Predictions of a model fitted to DFT for known or invented materials (not first-principles results):

crystal & symmetry & method & result \\
\hline
O12 Ru2 W3 & Cmm2, No. 35 & ML-r2SCAN meta-GGA & largest atomic moment 0.57 μB \\
Ge1 O8 Si1 Ti2 & R-3m, No. 166 & ML-r2SCAN meta-GGA & elastic constant (C13) 143 GPa \\
Ca1 Cd2 F6 & P-31m, No. 162 & ML-r2SCAN meta-GGA & electronic polarisability 9.8 Å³ per formula unit \\
Be17 Mg12 O29 & F-43m, No. 216 & ML-r2SCAN meta-GGA & distance to the next valence band 0.005 eV \\